Surrogate-model predictions

{"compound": "4H-SiC", "system": "Ba_Si-P_Si complex", "method": "estimated HSE06", "remark": "shallow levels aren't counted", "charge transition level (+1/0) below the conduction band minimum [eV]": 2.09}
{"compound": "α-Al2O3", "space_group": "R-3c", "system": "Cu on the Al site next to S substituting for O", "method": "surrogate HSE06", "remark": "shallow levels aren't counted", "ε(+2/+1) measured down from the conduction band edge [eV]": 6.19}
{"compound": "silicon", "system": "iron atom at an interstitial site next to a nickel interstitial", "method": "ML-predicted HSE06", "remark": "shallow levels aren't counted", "ε(+1/0) measured down from the conduction band edge [eV]": 0.4}
{"compound": "alpha-GaN", "system": "single N vacancy adjacent to the Ag_Ga substitutional defect", "method": "estimated HSE06", "remark": "shallow levels aren't counted", "ε(0/-1) measured down from the conduction band edge [eV]": 1.79}
{"compound": "hexagonal La2O3", "space_group": "P-3m1", "system": "Nb_La-Zn_La pair", "method": "ML-HSE06", "remark": "shallow levels aren't counted", "+3/+2 transition level relative to the CBM (downward) [eV]": 4.68}
{"compound": "MgO", "space_group": "Fm-3m", "system": "carbon substituting for magnesium paired with selenium on the oxygen site", "method": "surrogate HSE06", "remark": "shallow levels aren't counted", "distance of the +2/0 level below the conduction band [eV]": 2.34}
{"compound": "diamond", "system": "complex of Be in place of one C atom and an extra, interstitial N atom", "method": "surrogate HSE06", "remark": "shallow levels aren't counted", "ε(0/-1) measured down from the conduction band edge [eV]": 3.02}
{"compound": "cuprite Cu2O", "system": "nearest-neighbour configuration of substitutional Y on the Cu site and the Te-on-O substitution", "method": "ML-estimated HSE06", "remark": "shallow levels aren't counted", "+1/0 transition level relative to the CBM (downward) [eV]": 0.52}
{"compound": "ZB GaAs", "system": "substitutional barium on the gallium sublattice paired with a lithium interstitial", "method": "ML-HSE06", "remark": "shallow levels aren't counted", "+1/0 level below the conduction band minimum [eV]": 1.25}
{"compound": "zinc-blende InP", "system": "first-neighbour pair formed by the In monovacancy and interstitial Li", "method": "ML-HSE06", "remark": "shallow levels aren't counted", "ε(0/-1) measured down from the conduction band edge [eV]": 1.07}
{"compound": "monoclinic HfO2", "space_group": "P21/c", "system": "Na_Hf substitutional defect with the Ta-on-Hf substitution as its nearest neighbour", "method": "surrogate HSE06", "remark": "shallow levels aren't counted", "E_C − ε(+1/0) [eV]": 5.02}
{"compound": "bulk hexagonal BN", "system": "substitutional Ba on the B site in the first coordination shell of the V_B defect", "method": "ML-HSE06", "remark": "shallow levels aren't counted", "distance of the 0/-1 level below the conduction band [eV]": 3.11}
{"compound": "bulk 2H-MoS2", "system": "1NN complex of P at a site normally held by S with substitutional Al on the Mo site", "method": "ML-HSE06", "remark": "shallow levels aren't counted", "energy of the 0/-1 transition below the conduction band bottom [eV]": 1.23}
{"compound": "monoclinic ZrO2", "system": "C-on-Zr substitution as a nearest neighbour of the Cd_Zr substitutional defect", "method": "surrogate HSE06", "remark": "shallow levels aren't counted", "transition level below conduction band (-1/-2) [eV]": 3.76}
{"compound": "diamond-cubic Ge", "system": "complex of Ge at an interstitial site and an interstitial Be atom at nearest-neighbour separation", "method": "ML-estimated HSE06", "remark": "shallow levels aren't counted", "charge transition level (+2/0) below the conduction band minimum [eV]": 0.47}
{"compound": "wurtzite BeO", "space_group": "P63mc", "system": "C_O-Nb_Be pair", "method": "surrogate HSE06", "remark": "shallow levels aren't counted", "+2/+1 level below the conduction band minimum [eV]": 6.65}